# Predictions of a model fitted to DFT for real and hypothetical materials (not first-principles results)

ML-r2SCAN with HSE06 band edges gives TaCr2 in contact with AlP(001) (remark: this method failed a lab check) an electron barrier of 0.66 eV.